Approximate values from a learned model for possibly hypothetical materials (not calculations).

## SrHfO3/AgNbO3 on NaSbO3(001)
an ML model of a dielectric-dependent hybrid + spin-orbit coupling results
remark: this method failed a lab check
valence band step from the second layer to the first layer: -1.29 eV

## a-Ga-B-N-Ta (24 at.% B, 4 at.% N and 4 at.% Ta, balance Ga)
ML-r2SCAN meta-GGA results
remark: a learned potential made the glass
gravimetric density: 6.27 g/cc

## a-Se-Sb-Nb-S (21 at.% Sb, 12 at.% Nb and 6 at.% S, balance Se)
ML-r2SCAN meta-GGA results
remark: a learned potential made the glass
ε(0): 22.2

## a-HfO2/NbW interface
ML-r2SCAN meta-GGA results
remark: a learned potential made the glass; this method failed a lab check
effective work function (EWF): 3.77 eV

## In2AsP(110)/Cu interface
ML-r2SCAN meta-GGA results
γ_int: 0.96 J/m2

## crystalline PdRe on amorphous HfSiO4
ML-r2SCAN meta-GGA results
remark: a learned potential made the glass
work of separation with slabs frozen at the interface geometry: 1.13 J/m2

## KAsF6 (space group R-3)
ML-HSE06 hybrid DFT results
electronic contribution to the dielectric constant: 1.91

## Ga(010)/ML antimonene junction
ML-r2SCAN+rVV10 results
unrelaxed interfacial cleavage energy: 0.97 J/m2

## ScY3O6 (space group C2, monoclinic), Y self-interstitial
ML-r2SCAN with HSE06 band edges results
remark: further charges may be stable
(0/−1) thermodynamic transition level above the valence band edge: 5.22 eV

## LiTi2(AsO4)3 (space group R3), (3-2-12) surface, from the bulk band edges
ML-HSE06 hybrid DFT results
VBM depth below vacuum: 9.63 eV

## MnRh2Cu5 (space group P4/mmm, tetragonal)
ML-r2SCAN meta-GGA results
formation energy: -0.07 eV/atom

## Mg4Nb2O9 (space group P-3c1), W on Nb's site
ML-r2SCAN with HSE06 band edges results
remark: further charges may be stable
(0/−1) thermodynamic transition level above the valence band edge: 4.54 eV

## La5MgZn3(0001) surface (space group P63/mcm, hexagonal)
ML-RPBE results
DFT-RPBE adsorption energy E_ads of H: -0.65 eV

## Ta3V21N16 (space group R-3c), (11-20) surface
ML-RPBE results
DFT-RPBE adsorption energy E_ads of H: -0.87 eV

## Mg2SiO4 (space group Pnma, orthorhombic)
ML-r2SCAN+rVV10 results
direction-averaged phonon thermal conductivity of the isotopically pure crystal at 300 K from the Boltzmann transport equation with r2SCAN: 12.0 W/mK

## Sr3Sn2 (space group R-3), (0001) surface
ML-r2SCAN meta-GGA results
surface energy σ: 0.52 J/m2